Short answer: ML-estimated bulk modulus of KBe2P3O10 is 47.0 GPa.
If I recall correctly, Ba3Ti2Br4O17 has an ML-estimated bulk modulus of 51 GPa.